Machine-learning estimates, not calculations

Compound, Space group, System, Method, Binding energy of the pair in charge state +4 [eV]
wurtzite AlN, P63mc, C on N's site next to interstitial Na, ML-HSE06, -0.59